Output of a DFT surrogate for known or invented materials (not calculations).

Crystal & Symmetry & Case & Method & Remark & Result \\
\hline
scandium hafnium oxide (Sc2Hf5O13) & R3, #146 & (11-26) face, from the bulk band edges & ML-HSE06 & - & ionization potential 7.57 eV \\
Li6CoSi9Rh2 & P1, #1 & - & ML-r2SCAN & - & shear modulus 63 GPa \\
Sr-Al-In-Bi compound SrAl2InBi & P21/m, #11 & - & ML-r2SCAN+rVV10 & - & predicted band gap 0.00 eV \\
amorphous Si54Al34Ta12 oxide & - & - & ML-r2SCAN with HSE06's shift & a learned potential made the glass; this method failed a lab check & predicted Tauc gap 5.45 eV \\
BiGaTeO6 & P312, #149 & - & ML-HSE06 & - & electronic permittivity 4.41 \\
LuSi/β-Ga2O3(001) Schottky junction & - & - & ML-r2SCAN with HSE06 band edges & this method failed a lab check & electron barrier -0.12 eV \\
Li2Sb2Se6 & C2/m, #12 & (001) face & ML-r2SCAN+rVV10 & - & ionization potential 5.73 eV \\
zinc in platinum at 600 K & - & - & ML-r2SCAN & - & free energy of segregation to grain boundaries 0.01 eV \\
Cr(110) on ZnGa2O4(001) (spinel structure) & - & - & ML-r2SCAN+rVV10 & this method failed a lab check & work of separation 1.84 J/m² \\
Sc3CoC4/3C-SiC(001) Schottky junction & - & - & ML-r2SCAN with HSE06 band edges & this method failed a lab check & electron barrier 0.27 eV \\
calcium lead oxide (Ca3PbO6) & R-3, #148 & - & ML-r2SCAN & without LO-TO splitting & highest zone-center phonon 623 cm-1 \\
LaZnGa & P-62m & neutral La vacancy, La-rich & ML-r2SCAN & - & formation energy 3.10 eV \\